Values estimated by a neural network:

Formula & Space group & Case & Theory & Remark & Result \\
\hline
monoclinic Bi₅AgS₈(311̄) surface & C2, No. 5 & - & ML-r²SCAN+rVV10 & - & surface energy γ 0.48 J m⁻² \\
AlAs0.6875P0.3125/Al0.125Ga0.875As on In0.3125Ga0.6875As(001) & - & - & ML-HSE06 + SOC & this method failed a lab check & CBO (Al₀.₁₂₅Ga₀.₈₇₅As relative to AlAs₀.₆₈₇₅P₀.₃₁₂₅) -0.01 eV \\
1L α-In₂Se₃ (tetrahedral In down)/WSi₂ (110) interface & - & - & ML-r²SCAN+rVV10 with HSE06 band edges & this method failed a lab check & electron Schottky barrier 0.15 eV \\
Fe2AlIrO6 & P-1 & - & ML-HSE & - & high-frequency dielectric constant ε_∞ 5.87 \\
Mo host with Ni solute at T = 650 K & - & - & ML-r²SCAN & - & intergranular segregation free energy -1.21 eV \\
orthorhombic Sr₂SiO₄ & Pnma, No. 62 & native Si interstitial (Siᵢ), at the chemical potential limit most favorable to the defect & ML-r²SCAN with HSE06 band edges & further charges may be stable & midgap formation energy 2.76 eV \\
amorphous Si23Ga4Te73 & - & - & ML-HSE & a learned potential made the glass & estimated electronic gap not counting tail states 1.62 eV \\
trigonal Bi₃PtCu₂(011̄3) surface & P3̄m1, No. 164 & - & ML-r²SCAN & - & surface energy γ 0.53 J m⁻² \\